# Predictions of a model fitted to DFT for possibly hypothetical materials

Formula & Space group & Method & Reflectance dip wavelength [nm] \\
\hline
GaInLa6 & P4/mmm & ML-DFT (r2SCAN) & 541 \\
InVNiSr & R3m & ML-DFT (r2SCAN) & 541 \\
Ir2Ni24Mn6Ta3Mg2 & I4/mmm & ML-DFT (r2SCAN) & 575 \\
NiZr2Ge & Amm2 & ML-DFT (r2SCAN) & 459 \\
TiSc3Zr2N6 & C2/m & ML-DFT (r2SCAN) & 514 \\
CuSr2Te4 & C2/m & ML-DFT (r2SCAN) & 451 \\
Zn2Pd3Pt & P6/mmm & ML-DFT (r2SCAN) & 556 \\
Al5RhZr6 & Immm & ML-DFT (r2SCAN) & 459 \\